crystal; symmetry; theory; mean electron mass [electron masses]
PbZrSe₄; Cmc2₁; ML-r²SCAN+rVV10; 0.58